# Predictions of a model fitted to DFT for materials that may not exist (not simulated directly)

Calculations on amorphous Si$_{21.5}$P$_{10.1}$O$_{68.4}$ with ML-r2SCAN+rVV10 (remark: a learned potential made the glass) yield a Young's modulus of 60 GPa. Calculations on Nb2Ag2BiS7 in Fmm2 with ML-r2SCAN+rVV10 yield a shear modulus of 21.1 GPa. With ML-r²SCAN, we obtain for CeAlGa$_8$Se$_2$O$_{13}$ in #29 (300 K) an isotopically pure lattice thermal conductivity of 3.9 W/(m K). With ML-r²SCAN, we obtain for a dilute Al solute in fcc strontium a heat of solution from its element of 0.21 eV.